Compound & Theory & Remark & Ideal work of separation [J/m^2] \\
\hline
Bi (0001) on Co2Si-type Ni2Si (210) & ML-r²SCAN+rVV10 & this method failed a lab check & 1.2 \\
CoAl (110) on tungsten carbide-type MoC (10−10) & ML-r²SCAN+rVV10 & this method failed a lab check & 4.5 \\
K (110) on TiO2-terminated cubic perovskite-type SrTiO3 (001) & ML-r²SCAN+rVV10 & this method failed a lab check & 1.1 \\
Mo (110) on B-terminated aluminium diboride-type YB2 (0001) & ML-r²SCAN+rVV10 & this method failed a lab check & 6.3 \\
CuPd (110) on anti-CdI2-type Ta2C (0001) & ML-r²SCAN+rVV10 & this method failed a lab check & 4.9 \\
Pb(001) on MgWO4(010) (wolframite structure) & ML-r²SCAN+rVV10 & this method failed a lab check & 0.3 \\
Mo(110) on HfSiO4(101) (zircon structure) & ML-r²SCAN+rVV10 & this method failed a lab check & 1.7 \\
CuZn (110) on ζ-Fe2N-type Mo2C (101) & ML-r²SCAN+rVV10 & this method failed a lab check & 3.1 \\
Ni (001) on rutile-type ZnF2 (110) & ML-r²SCAN+rVV10 & this method failed a lab check & 1.0 \\
CuPd (110) on TiSi-terminated Mn5Si3-type Ti5Si3 (0001) & ML-r²SCAN+rVV10 & this method failed a lab check & 3.9 \\
Tl (0001) on orthorhombic perovskite-type NaTaO3 (120) & ML-r²SCAN+rVV10 & this method failed a lab check & 0.3 \\
Ga (010) on V-terminated aluminium diboride-type VB2 (0001) & ML-r²SCAN+rVV10 & this method failed a lab check & 3.8 \\